A machine-learned model estimated all of the following values to approximate the stated functional; they are not calculations or measurements. Some random noise has been added.

For the Sb-on-Si substitution at an interface site in the Ti2In5/Si(001) stack (remark: an idealized interface), we find the ML-estimated DFT (r2SCAN) dopant segregation energy (positive if the dopant prefers the semiconductor interior to every interface site) to be -0.72 eV.
According to ML-estimated DFT (r2SCAN), the solute segregation energy (energy with the dopant at its preferred interface site less that with it in the semiconductor) for a single N atom replacing Ge at the interface between VNi2 and Ge(001) (remark: an idealized interface) equals about -1.79 eV.
According to ML-estimated DFT (r2SCAN), the interfacial dopant segregation energy for Be on the Si sublattice at the Si(111) face beneath a layer of Nb3Ir (remark: an idealized interface) equals -2.22 eV.
Result for the Zr interstitial sitting between the GdSi2 film and the Si(001) surface (remark: an idealized interface), ML-estimated DFT (r2SCAN) level, segregation energy (dopant energy at the best interface site minus that inside the semiconductor): about -3.36 eV.
The ML-estimated DFT (r2SCAN) segregation energy (final minus initial energy as the dopant leaves the semiconductor interior for the best interface site) for a single Te atom replacing Si at the plane of contact between Yb3Si5 (AlB2 type with ordered vacancies) and SiGe(001) (remark: an idealized interface) is -2.1 eV.
The table lists the ML-estimated DFT (r2SCAN) dopant segregation energy (best interface site relative to the semiconductor interior, negative if the interface is preferred) for In substituting for Ge at an interface site in the WNi4/Ge(111) stack (remark: an idealized interface) as -0.8 eV.
Using ML-estimated DFT (r2SCAN), we find that the interfacial dopant segregation energy for substitutional As on the Ge site placed at the Ta (bcc)-on-Ge(001) interface (remark: an idealized interface) is about -1.29 eV.
For substitutional Mg on the Si site sitting between the Nb (bcc) film and the Si(001) surface (remark: an idealized interface), we find the ML-estimated DFT (r2SCAN) segregation energy per atom (most stable interface position minus a position inside the semiconductor) to be about -2.16 eV.
